Surrogate-model predictions

film of γ-Sr2GeSe4(010) on stannite Cu2CdGeTe4(110) by estimated r2SCAN+rVV10 => ideal work of separation 0.6 J m-2
film of cubic MgTe2(110) on cubic CaO(100) by estimated r2SCAN+rVV10 => ideal work of separation 0.4 J m-2